Approximate values from a learned model for possibly hypothetical materials (not first-principles results):

| Compound | Space group | Functional | Vibrational part of the static dielectric constant |
|---|---|---|---|
| Ni₄Mo₄O₁₇(O₂) | P1, no. 1 | ML-r2SCAN+U | 3.77 |
| HgCl2 | R-3m | ML-r2SCAN+U+rVV10 and HSE06 | 6.1 |
| Ag₂CdGeSe₂S₂ | Fmm2, no. 42 | ML-r²SCAN | 3.26 |
| PtSnS₄ | C2/m, no. 12 | ML-r2SCAN and r2SCAN+rVV10 | 3.74 |
| Li₂Pt(OH)₆ | P3̄, no. 147 | ML-r2SCAN and r2SCAN+rVV10 | 3.49 |
| Ac8Zr3Ti7S8O24 | P-1 | ML-r²SCAN | 42.8 |
| Mg₄PtO₆ | R3̄c, no. 167 | ML-r²SCAN | 8.3 |
| PrAuSn | F-43m | ML-r²SCAN | 1.62 |